# A fitted model's guesses for possibly hypothetical materials (not simulated directly)

[ML-r2SCAN] K2Hf6O13 (potassium hafnium oxide) (space group P42/m): hole eff. mass = 5.2 m_0
[ML-r2SCAN] Rh2RuO5 (rhodium ruthenium oxide) (space group Cmcm): κ_L (avg., isotopically pure, 300 K, r2SCAN-BTE) = 40 W/m-K
[ML-HSE06] Cs2F2OZn (space group Cmcm): estimated energy band gap = 4.10 eV
[ML-r2SCAN+rVV10] amorphous Cu37Si36Nb27 oxide (remark: a learned potential made the glass): Young's modulus of elasticity = 65 GPa
[ML-r2SCAN] ZrN on In2AsP(001): interfacial energy = 1.26 J m-2
[ML-r2SCAN+rVV10] GaPo3Cl4 (space group P1): shear modulus = 5.1 GPa
[ML-r2SCAN+rVV10] Na3CuTe2 (sodium copper telluride) (space group Ibam), (110)-oriented surface, from the bulk band edges: ionization potential (IP) = 3.42 eV
[ML-r2SCAN+rVV10] bilayer AlTe (remark: this method failed a lab check): separation work = 0.215 J m-2
[ML-r2SCAN+rVV10] BaBi2S4 (barium bismuth sulfide) (space group C2/m), (201)-oriented surface, from the bulk band edges: ionization potential (IP) = 5.35 eV
[ML-r2SCAN+rVV10] bilayer Ni2AsSe2 (remark: this method failed a lab check): separation work = 0.415 J m-2
[ML-r2SCAN+rVV10] melt-quenched amorphous Ge–Si–Sb (15 at.% Ge, 9 at.% Si and 76 at.% Sb) (remark: a learned potential made the glass): density = 5.73 g/cm³
[ML-r2SCAN] C4H12N6 (space group P21/c): κ_L (avg., isotopically pure, 300 K, r2SCAN-BTE) = 2.02 W/m-K
[ML-r2SCAN] Sc3MgP (scandium magnesium phosphide) (space group Cm): shear modulus = 35.6 GPa
[ML-r2SCAN] ZrTaPd intermetallic (space group P4/nmm), single Ta ↔ Zr site swap, charge: 0: antisite pair formation energy (nearby sites) = 0.59 eV
[ML-r2SCAN+rVV10 with HSE06 band edges] single-layer PtSe2 contacted by ZrSiTe (remark: this method failed a lab check): Schottky barrier Φ_n = 0.95 eV
[ML-r2SCAN] IrSi on CdSe(0001): interfacial energy = 1.47 J m-2
[ML-r2SCAN] Zn2CuGa intermetallic (space group Amm2): bare plasma frequency ω_pl = 8.25 eV
[ML-r2SCAN with HSE06 band edges] PdCoO2/F-terminated diamond(110) Schottky junction (remark: this method failed a lab check): Schottky barrier Φ_n = 1.75 eV
[ML-r2SCAN] Y5Mn2Sb (yttrium manganese antimonide) (space group I4/mcm): shear modulus = 28.6 GPa
[ML-r2SCAN+U] CrV2O6 (chromium vanadium oxide) (space group Amm2): hole eff. mass = 3.7 m_0
[ML-r2SCAN+rVV10] Ag2PbTe3 (space group P-3m1): ΔH_f = -0.11 eV atom⁻¹
[ML-r2SCAN] V3CrFe4Ge8 (vanadium chromium iron germanide) (space group C2/m): shear modulus = 83 GPa
[ML-r2SCAN with HSE06 band edges] ordered PbZr0.25Ti0.75O3 (space group I4mm), carbon-on-oxygen substitution (remark: further charges may be stable): (1+/0) level relative to the valence band maximum = 1.92 eV
[ML-r2SCAN] Na2(OH)Cl (space group P21/m): hole eff. mass = 6.2 m_0
[ML-r2SCAN] Ca5Al5Cu3Pt intermetallic (space group P4/mmm): K_0 = 56 GPa
[ML-r2SCAN+rVV10] cubic ScB12(110)/tetragonal LaCuOS(001) (remark: this method failed a lab check): interface separation energy = 2.19 J m-2
[ML-r2SCAN+rVV10] melt-quenched amorphous Sb–Se–S (45 at.% Sb, 40 at.% Se and 15 at.% S) (remark: a learned potential made the glass): density = 5.04 g/cm³
[ML-HSE06+SOC] InAlAs (12.5% In)/InAs interface grown on InAs0.8125P0.1875(110) (remark: this method failed a lab check): conduction band lineup (InAs measured from In0.125Al0.875As) = -0.79 eV
[ML-r2SCAN+rVV10] Br4Cl9F3 (space group P-1) (remark: without LO-TO splitting): top zone-centre optical mode = 490 cm-1
[ML-r2SCAN] Er3Si5 on GaSb(110): interfacial energy = 0.15 J m-2
[ML-r2SCAN+rVV10 with HSE06 band edges] tetragonal TlInSe2(211)/cubic PbSe(100) heterojunction: valence band lineup (TlInSe2 measured from PbSe) = -0.35 eV
[ML-r2SCAN+rVV10] melt-quenched amorphous titanium tin oxide (Sn/(Ti+Sn) = 0.39) (remark: a learned potential made the glass): ΔE_f = -2.73 eV atom⁻¹